Surrogate-model predictions

Formula & Theory & Remark & Result \\
\hline
cubic LuS(100)/tetragonal AgLaOS(001) stack & surrogate r2SCAN+rVV10 & this method failed a lab check: work of separation & work per unit area to separate the interface into two free surfaces 1.4 J m⁻² \\
cubic PdCu$_3$(100)/hexagonal Ti(10$\bar{1}$0) stack & surrogate r2SCAN+rVV10 & - & work per unit area to separate the interface into two free surfaces 4.2 J m⁻² \\
trigonal Ta$_2$C(0001)/cubic ZrRu(100) stack & surrogate r2SCAN+rVV10 & - & work per unit area to separate the interface into two free surfaces 5.5 J m⁻² \\
Pt(111) on ZnF2(110) (rutile structure) & surrogate r2SCAN+rVV10 & this method failed a lab check: a work of adhesion's change between two substrates & reversible work per unit area to separate the interface into two free surfaces 0.6 J m⁻² \\
tetragonal Pd$_4$S(110)/cubic Ba$_3$SnO(100) stack & surrogate r2SCAN+rVV10 & - & work per unit area to separate the interface into two free surfaces 2.7 J m⁻² \\
I-43m Pd16S7(110) on I-42d ZnSnSb2(110) & surrogate r2SCAN+rVV10 & this method failed a lab check: work of separation & work per unit area to separate the interface into two free surfaces 2.2 J m⁻² \\
hexagonal YB$_2$(10$\bar{1}$0)/β-Co(111) stack & surrogate r2SCAN+rVV10 & - & work per unit area to separate the interface into two free surfaces 5.2 J m⁻² \\
W(110) on LiYF4(112) (scheelite structure) & surrogate r2SCAN+rVV10 & this method failed a lab check: a work of adhesion's change between two substrates & reversible work per unit area to separate the interface into two free surfaces 0.6 J m⁻² \\
hexagonal Zr$_5$Si$_3$(10$\bar{1}$0)/hexagonal Tc(0001) stack & surrogate r2SCAN+rVV10 & - & work per unit area to separate the interface into two free surfaces 4.5 J m⁻² \\
tetragonal PbF$_4$(001)/orthorhombic SrHfO$_3$(101) stack & surrogate r2SCAN+rVV10 & - & work per unit area to separate the interface into two free surfaces 1.5 J m⁻² \\
tetragonal BaS$_3$(001)/HfO$_2$(001) (Pbca) stack & surrogate r2SCAN+rVV10 & - & work per unit area to separate the interface into two free surfaces 0.7 J m⁻² \\
α-V$_3$S(110)/MgCu2-type YPt$_2$(111) stack & surrogate r2SCAN+rVV10 & - & work per unit area to separate the interface into two free surfaces 3.1 J m⁻² \\